Predictions of a model fitted to DFT for materials that may not exist:

- Nb13Al5 (Pm, monoclinic): ML-r²SCAN plasma frequency 2.5 eV
- Sm3Ni8Sb6Pd4 (I4/mcm): ML-r²SCAN plasma frequency 2.9 eV
- UCo4B4 (P42/nmc, tetragonal): ML-r²SCAN plasma frequency 1.8 eV
- CdHgMo6Ru8 (F222): ML-r²SCAN plasma frequency 3.4 eV
- RbSc3S4 (P63/mmc, hexagonal): ML-r²SCAN+rVV10 plasma frequency 3.2 eV
- Li2Ag6Al (P42/mnm, tetragonal): ML-r²SCAN plasma frequency 6.3 eV
- Hf2Ni6Al5 (P-1): ML-r²SCAN plasma frequency 3.0 eV
- Y5PtBi2 (Pnma): ML-r²SCAN plasma frequency 1.6 eV